None of the values below was calculated or measured; each is a machine-learned estimate of what the named method would yield. Some random noise has been added.

In the case of Mg on the Si sublattice at the interface that SiGe(001) forms with VRh3 (relaxed from COD 1523066) (remark: an idealized interface), the segregation energy (negative when the best interface site is more stable than a site inside the semiconductor) from ML-r2SCAN is about -2.0 eV.
For reference, the ML-r2SCAN segregation energy (dopant energy at the best interface site minus that inside the semiconductor) for one C atom in place of a host Si atom at the interface of SiGe(110) with an overlayer of Pt3Si (remark: an idealized interface) is about -0.2 eV.
Note on a film of Ta(110) on NaCl(001) (rock salt structure) with 11.0 atoms/nm² of O at the interface (remark: this method failed a lab check: a work of adhesion's change between two substrates): separation energy per unit area (after relaxation, impurity kept on the side that minimizes the energy) with ML-r2SCAN+rVV10 is 0.3 J/m2.
For a system consisting of an extra Co atom between lattice sites at the interface of TaRu on Si(111) (remark: an idealized interface), the ML-r2SCAN interfacial segregation energy is about -2.0 eV.
We report the ML-HSE06 stepwise interstitial binding energy for the vacancy-centred As2V cluster in silicon with an extra Li atom between lattice sites attached (remark: all defects neutral) as about 1.9 eV.
Going by ML-HSE06, the binding energy for Nb occupying one C site with one Te atom in place of a host C atom as its nearest neighbour in C (Fd-3m) (remark: all defects neutral) should be 1.73 eV.
The value we adopt for the ML-HSE06 defect-defect binding energy of the first-neighbour pair formed by one Au atom in place of a host Ge atom and Cl on the Ge sublattice in Ge (Fd-3m) (remark: all defects neutral) is about 1.4 eV.
Evaluating the interfacial segregation energy for a single O interstitial at the interface between PtSi (MnP type) and Ge(111) (remark: an idealized interface) with ML-r2SCAN gives about -0.5 eV.
Density functional theory with ML-r2SCAN puts the work of separation (relaxed, with the impurity staying on whichever surface gives the lower energy) for the NiAl(110)/Sc2O3(110) (bixbyite structure) junction incorporating 10.3 C atoms per square nanometre (remark: not checked against measurements) at 1.67 J/m2.
According to ML-HSE06, the pairing energy (isolated neutral defects minus neutral pair, positive if bound) for a substitutional Sc atom next to an extra Fe atom between lattice sites in Si (Fd-3m) equals 2.29 eV.
Method: ML-r2SCAN; property: relaxed work of separation (cost per unit area of detaching the film, with the impurity on the more favourable face); structure: a layer of TiN(001) on a substrate of TaN(11-20) (ε-TaN structure) with Mn at an areal density of 3.8 nm^-2 sandwiched between them (remark: not checked against measurements); value: 1.7 J/m2.
The ML-r2SCAN functional places the interface segregation energy for an interstitial O atom at the interface between ScAg and SiGe(001) (remark: an idealized interface) at about -2.3 eV.
With exchange and correlation described by ML-r2SCAN, the segregation energy (minimum dopant energy over interface sites minus its energy within the semiconductor) for substitutional Be at the interface of Sr on Si(001) (remark: an idealized interface) is -1.0 eV.
In this work, the binding energy (separated minus paired, all defects neutral) for a complex of S on the Se sublattice and a single Ga atom replacing W at nearest-neighbour separation in bulk 2H-WSe2 at the ML-HSE06 level is 0.3 eV.
